Estimated by a model fitted to DFT

ML-HSE06 gives the N_O-Y_Si pair in alpha-quartz SiO2 (space group P3221) (remark: shallow levels aren't counted) a transition level above valence band (+1/0) of 1.99 eV.

estimated HSE06 gives C on Al's site next to Sn on Al's site in alpha-Al2O3 (space group R-3c) (remark: shallow levels aren't counted) an energy of the 0/-2 transition above the valence band top of 5.32 eV.

ML-HSE06 predicts that a complex of In at a Ga site and Zn at a Ga site in β-Ga2O3 (remark: shallow levels aren't counted) has a location of ε(+1/0) above the valence band edge of 0.65 eV.

ML-predicted HSE06 gives Mg on Si's site next to a vacancy of Si in HfSiO4 (space group I41/amd) (remark: shallow levels aren't counted) a -3/-6 level relative to the VBM of 3.7 eV.

ML-HSE06 gives a complex of F on the Te site and a Zn vacancy in zinc-blende ZnTe (remark: shallow levels aren't counted) a transition level above valence band (0/-1) of 0.2 eV.

ML-HSE06 gives a complex of the Cr interstitial and interstitial Cr at nearest-neighbour separation in 4H-SiC (remark: shallow levels aren't counted) a +2/+1 charge-state transition energy above the VBM of 1.58 eV.

surrogate HSE06 gives P at a W site paired with Ti at a W site in 2H-WSe2 (space group P63/mmc) (remark: shallow levels aren't counted) an energy of the -2/-3 transition above the valence band top of 1.21 eV.

estimated HSE06 predicts that a nearest-neighbor pair of a lithium interstitial and a carbon atom occupying a silicon site in beta-Si3N4 (space group P63/m) (remark: shallow levels aren't counted) has a transition level above valence band (-1/-3) of 4.8 eV.

ML-estimated HSE06 predicts that P on O's site next to Ti on Zr's site in monoclinic ZrO2 (remark: shallow levels aren't counted) has a -1/-2 level, VBM-referenced of 4.2 eV.

surrogate HSE06 gives the vanadium interstitial adjacent to a C dopant on an In site in indium phosphide (remark: shallow levels aren't counted) an ε(0/-) − E$_{v}$ of 1.26 eV.

ML-estimated HSE06 predicts that the W-on-Hf substitution adjacent to Ta occupying one Hf site in polar orthorhombic HfO2 (remark: shallow levels aren't counted) has a ε(-1/-3) − E_V of 5.05 eV.

ML-estimated HSE06 gives the first-neighbour pair formed by one Mn atom in place of a host B atom and the Si-on-B substitution in h-BN (space group P63/mmc) (remark: shallow levels aren't counted) a ε(-1/-2) referenced to the valence band edge of 4.73 eV.

surrogate HSE06 gives a single C interstitial paired with a single Hf atom replacing Ga at nearest-neighbour distance in wurtzite GaN (remark: shallow levels aren't counted) a 0/-1 level, VBM-referenced of 3.19 eV.

ML-predicted HSE06 predicts that substitutional Re on the Mo sublattice beside Na in place of one Mo atom in 2H-MoS2 (space group P63/mmc) (remark: shallow levels aren't counted) has an energy of the 0/-1 transition above the valence band top of 0.26 eV.

ML-estimated HSE06 gives a complex of As substituting for O and Y at a Zn site in crystalline InGaZnO4, with Ga and Zn ordered in rows (remark: shallow levels aren't counted) a thermodynamic charge transition level (+6/+4) from the valence band of 0.53 eV.

ML-predicted HSE06 gives a nearest-neighbor pair of an extra, interstitial hydrogen atom and substitutional strontium on the scandium sublattice in cubic Sc2O3 (remark: shallow levels aren't counted) a 0/-2 level, VBM-referenced of 4.04 eV.

ML-HSE06 predicts that the B_Ca-K_i complex in CaF2 (space group Fm-3m) (remark: shallow levels aren't counted) has a transition level above valence band (+2/0) of 6.99 eV.

ML-estimated HSE06 predicts that As on S's site next to interstitial Mn in zinc-blende ZnS (remark: shallow levels aren't counted) has a transition level above valence band (+1/0) of 1.58 eV.

ML-predicted HSE06 gives Ag substituting for Zr directly beside a vacant O site in Hf0.5Zr0.5O2 in hafnia's polar orthorhombic form, with Hf and Zr in alternate (001) planes (remark: shallow levels aren't counted) a transition level above valence band (-4/-5) of 5.54 eV.

ML-predicted HSE06 predicts that the Ti_La-V_O complex in hexagonal La2O3 (remark: shallow levels aren't counted) has a +1/0 ionization level above the VBM of 4.25 eV.

ML-estimated HSE06 predicts that Mg substituting for Si next to P replacing a Zr atom in ZrSiO4 (space group I41/amd) (remark: shallow levels aren't counted) has a transition level above valence band (+1/0) of 1.36 eV.

estimated HSE06 gives the Pt_C-O_i pair in diamond (remark: shallow levels aren't counted) a thermodynamic charge transition level (+1/0) from the valence band of 1.17 eV.

surrogate HSE06 predicts that the nearest-neighbour pair of one Te atom in place of a host Ge atom and an interstitial Li atom in diamond-cubic Ge (space group Fd-3m) (remark: shallow levels aren't counted) has a +3/+1 level relative to the VBM of 0.44 eV.

ML-HSE06 predicts that Ag on Zn's site next to Sc on Zn's site in wurtzite ZnO (remark: shallow levels aren't counted) has a transition level above valence band (+1/0) of 0.72 eV.

ML-predicted HSE06 predicts that F on O's site next to Te on O's site in rock-salt MgO (remark: shallow levels aren't counted) has an energy of the +4/+3 transition above the valence band top of 0.11 eV.

ML-predicted HSE06 predicts that a nearest-neighbor pair of a Ni atom at an interstitial site and Zn in place of one Ge atom in SiGe, ordered as zinc blende (the real alloy is random) (remark: shallow levels aren't counted) has a -1/-2 thermodynamic level (from VBM) of 0.81 eV.

surrogate HSE06 predicts that C at an interstitial site as a nearest neighbour of substitutional Y on the Al site in wurtzite AlN (remark: shallow levels aren't counted) has a transition level above valence band (+1/0) of 2.37 eV.